Rough figures, taken from calculations and perturbed at random

According to approximate HSE06, the interstitial Ge atom with charge +2 in GaP (space group F-43m) (zinc-blende) has an energy barrier for diffusion (excluding formation) (in all three dimensions) of 1.6 eV.